Properties predicted by machine learning for known or invented materials (not calculations):

We ran ML-r2SCAN on Ga₇La₃Ni₄ in C2/m, No. 12 and found that its unscreened plasma frequency is 3.04 eV. We ran ML-r2SCAN+rVV10 on the Bi(011̄2)/ML SnS contact and found that its unrelaxed work of adhesion is 0.43 J/m2. When P₃PaSr₂ in C2/m, No. 12 is calculated with ML-r2SCAN+rVV10 (remark: without LO-TO splitting), the ω_max(Γ) is 299 cm⁻¹. When 79SiO₂·21TiO₂ glass is calculated with ML-HSE06 (remark: a learned potential made the glass), the estimated bandgap with tail states is 5.10 eV. We ran ML-r2SCAN on Hf5VMn4 in P4/mmm and found that its ΔHf is -0.02 eV atom⁻¹. We ran ML-r2SCAN+rVV10 on 53.6ZnO·15.7In₂O₃·15Al₂O₃·15.7SnO₂ glass (remark: a learned potential made the glass) and found that its Young's modulus of elasticity is 111 GPa. When 93ZrO₂·7GeO₂ glass is calculated with ML-r2SCAN with HSE06's shift (remark: a learned potential made the glass; this method failed a lab check), the estimated Tauc band gap is 5.07 eV. When the TaSe₂/ML Bi₂Se₃ contact is calculated with ML-r2SCAN+rVV10 with HSE06 band edges (remark: this method failed a lab check), the electron Schottky barrier is 0.09 eV. We ran ML-r2SCAN on Mg₃Pd₇Zn₂₀ in Ibam, No. 72 and found that its room-temperature resistivity is 18.3 μΩ·cm. When Mn₃S₄ in Fd3̄m, No. 227 is calculated with ML-r2SCAN (remark: without LO-TO splitting), the ω_max(Γ) is 338 cm⁻¹. We ran ML-r2SCAN+U on the (110) face of nickel tantalate (NiTa₂O₆) in Pbcn, No. 60 (from the bulk band edges) and found that its ionization potential (IP) is 7.69 eV. We ran ML-r2SCAN on crystalline NbYN2 on amorphous ZrO2 with 2 O/nm² between them (remark: a learned potential made the glass; this method failed a lab check) and found that its eWF is 3.81 eV. We ran ML-r2SCAN on CTi₄ in Pmn2₁, No. 31 and found that its estimated E_gap is 0.00 eV. When Nb₁₉Ge₃₇Sb₃₅Se₉ glass is calculated with ML-r2SCAN with HSE06's shift (remark: a learned potential made the glass; this method failed a lab check), the estimated Tauc band gap is 0.82 eV. When Cs₄MgP in P4/nmm, No. 129 is calculated with ML-r2SCAN, the compression modulus is 8.0 GPa. When the c-BN(110)/Ca₅P₃O₁₂F(0001) heterointerface is calculated with ML-r2SCAN+rVV10 with HSE06 band edges, the valence band offset (film relative to the substrate) is 1.33 eV. When the Fe(110)/ML BiOCl contact is calculated with ML-r2SCAN+rVV10, the unrelaxed work of adhesion is 0.65 J/m2. We ran ML-r2SCAN on Cs3TiAlOF8 in I4mm and found that its ΔHf is -3.49 eV atom⁻¹. We ran ML-r2SCAN+rVV10 on 26.6In₂O₃·38CaO·21.5WO₃·13.9TeO₂ glass (remark: a learned potential made the glass) and found that its formation energy is -2.24 eV atom⁻¹. When Ba₃Fe₂Sn₇(130) in Cmmm, No. 65 is calculated with ML-r2SCAN, the work function is 3.30 eV. When Ge₄Nb₃Nd₂Yb(105) in I4/mmm, No. 139 is calculated with ML-PBEsol, the surface energy σ is 1.54 J/m2. When perovskite thulium cobaltite is calculated with ML-r2SCAN+U+rVV10, the shear modulus G is 119 GPa. When a bilayer of TaSe₂ is calculated with ML-r2SCAN+rVV10 (remark: this method failed a lab check), the interlayer separation energy is 0.359 J/m2. When BaH₂Mg₃O₁₀V₂(001) in P2₁/c, No. 14 (from the bulk band edges) is calculated with ML-r2SCAN+U, the ionization potential (IP) is 6.76 eV. We ran ML-r2SCAN on CaIn₂MgO₅ in P2₁/m, No. 11 and found that its estimated E_gap is 2.54 eV. We ran ML-r2SCAN on the a-ZrO₂–crystalline Zr₃WC₄ interface (remark: a learned potential made the glass) and found that its unrelaxed W_sep is 2.01 J/m2. We ran ML-HSE06 on CaFe₂O₆Se₂Sr₄ in P4̄m2, No. 115 and found that its estimated E_gap is 3.10 eV. We ran ML-HSE06 on BrIZr in Cm, No. 8 and found that its estimated E_gap is 0.91 eV. When the a-HfO₂–crystalline NbYC₂ interface is calculated with ML-r2SCAN (remark: a learned potential made the glass), the unrelaxed W_sep is 2.49 J/m2. We ran ML-r2SCAN on PdHf2S4 in C2/m and found that its clamped-ion permittivity ε∞ computed with the r2SCAN functional is 10.7. We ran ML-r2SCAN+U and HSE06 on Ca₁₄CuNiO₁₆ in P4/mmm, No. 123 and found that its static k value is 17.1. When CaCl₆InK in P3̄1c, No. 163 is calculated with ML-r2SCAN+rVV10, the effective mass of holes is 13.5 mₑ.